Estimates for ideal, clean interfaces

At the surrogate r2SCAN+rVV10 level, Lu(0001) on a BaNbO₃(111) substrate shows a work of separation W_sep of 2.77 J m⁻².
At the surrogate r2SCAN+rVV10 level, CuAl(101̄) on a Cr(100) substrate shows a work of separation W_sep of 3.18 J m⁻².